A fitted model's guesses for known or invented materials (not simulated directly):

Calculations on SrPd₂Bi₂ (space group I4/mmm) with ML-r2SCAN+rVV10 yield an interband imaginary permittivity ε″ at 3 eV of 9.0.